Machine-learning estimates, not calculations

Q: What does surrogate HSE06 give for the Co interstitial with Sc substituting for Si as its nearest neighbour in 4H-SiC in P63mc?
A: The binding energy when E_F lies at mid-gap is 1.01 eV.

Task: estimate the ML-estimated HSE06 result for Sr on the Hf site beside a B atom occupying a Hf site in monoclinic HfO2.
Answer: binding energy of the pair in charge state -1 2.15 eV

Task: estimate the ML-HSE06 result for Ca on Al's site next to Te on N's site in 2H-AlN.
Answer: neutral binding energy 5.05 eV

Q: What does estimated HSE06 give for interstitial C beside C in place of one Ga atom in wurtzite GaN?
A: The binding energy (attraction positive) for C_Ga(+1) + C_i(-1) + e⁻ → C_Ga–C_i(-1) is 3.44 eV.

Q: What does ML-HSE06 give for the nearest-neighbour pair of an interstitial N atom and a single Ca atom replacing Ga in β-Ga2O3?
A: The binding energy for Ca_Ga(-1) + N_i(+2) → Ca_Ga–N_i(+1) is 1.13 eV.

Q: What does ML-estimated HSE06 give for F on O's site next to In on Zr's site in monoclinic ZrO2?
A: The equilibrium binding energy at the host's own trapped hole's level is -0.01 eV.

Task: estimate the ML-estimated HSE06 result for a complex of a single S atom replacing O and substitutional La on the Hf site at nearest-neighbour separation in hafnon, HfSiO4.
Answer: stabilization energy of the pair in La_Hf(-1) + S_O(-2) → La_Hf–S_O(-3) -0.29 eV

Q: What does ML-predicted HSE06 give for Cl on O's site next to Si on Zn's site in wurtzite ZnO in P63mc?
A: The binding energy of the +3 complex is -1.72 eV.

Task: estimate the surrogate HSE06 result for C on O's site next to S on O's site in Hf0.5Zr0.5O2 in hafnia's polar orthorhombic form, with Hf and Zr in alternate (001) planes.
Answer: binding energy (attraction positive) for C_O(-2) + S_O(0) → C_O–S_O(-2) 0.17 eV

Task: estimate the ML-estimated HSE06 result for the first-neighbour pair formed by interstitial O and the Zn_Al substitutional defect in alpha-Al2O3 in R-3c.
Answer: binding energy (positive if they attract) (between neutral defects) 1.16 eV

Task: estimate the ML-predicted HSE06 result for the Sb_Si-Fe_i complex in diamond cubic Si.
Answer: neutral-state association energy 0 eV

Q: What does estimated HSE06 give for Ge on Ga's site next to W on Ga's site in cubic GaAs?
A: The energy released by the reaction Ge_Ga(+1) + W_Ga(0) → Ge_Ga–W_Ga(+1) is 0.03 eV.